Estimates, from a fitted model

For each compound: ML-estimated Debye characteristic temperature [K]; ML-estimated average volume per atom [Å³]; ML-estimated formation enthalpy [eV/atom]
Rb₃Pb₅O₄: 156 26 -1.10
Nb₀.₈Co₀.₉Rh₀.₁Sb: 362 17.9 -0.38
LaCoN₂: 409 13.7 -0.91
Bi₃Se₃O₂: 169 22 -0.72
Ba2CuTe0.37W0.63O6: 346 13.6 -2.38
CaCdAsF: 301 19.6 -1.92
Gd₂Zn₂Sn: 248 23 -0.61
MgZrPd₂Sb₂: 269 20 -0.83